# Output of a DFT surrogate

compound	functional	remark	result
largely disordered Zr3Tc on amorphous HfO2 with 7 O/nm² between them	ML-r2SCAN meta-GGA	a learned potential made the glass	unrelaxed work of adhesion 3.4 J/m²
Nb₂C(0001)/Pb(001) interface	ML-r2SCAN+rVV10	this method failed a lab check	interfacial cleavage energy 2.5 J/m²